Approximate values from a learned model:

ML-r2SCAN+U and HSE06 run on Tb2V2O7 in Fd-3m finished: ion-clamped dielectric constant = 5.53
ML-r2SCAN+U run on beta-NiUO4 finished: ion-clamped dielectric constant = 5.51
ML-DFT-HSE06 run on Ca3La2CdTe2O5 in P21 finished: ion-clamped dielectric constant = 5.03
ML-DFT-r2SCAN run on Ba6Tb4Y8Ti3O30 in Aem2 finished: ion-clamped dielectric constant = 4.20
ML-DFT-HSE06 run on Ti(OH)4 in Fdd2 finished: ion-clamped dielectric constant = 3.22
ML-DFT-r2SCAN run on Mg5MnS6 in C2/m finished: ion-clamped dielectric constant = 5.36
ML-r2SCAN and r2SCAN+rVV10 run on Fr2Pd3Se4 in Fmmm finished: ion-clamped dielectric constant = 6.95
ML-DFT-HSE06 run on Sn3W4S11 in P-3 finished: ion-clamped dielectric constant = 10.1
ML-r2SCAN and r2SCAN+rVV10 run on Ca5In4Te4S7 in Imm2 finished: ion-clamped dielectric constant = 6.16
ML-r2SCAN+U and HSE06 run on RbCrF4 in P21/c finished: ion-clamped dielectric constant = 2.23
ML-DFT-r2SCAN run on MgP2N4 in R-3 finished: ion-clamped dielectric constant = 3.95
ML-DFT-r2SCAN run on Ba2Zr3ReF20 in P1 finished: ion-clamped dielectric constant = 2.38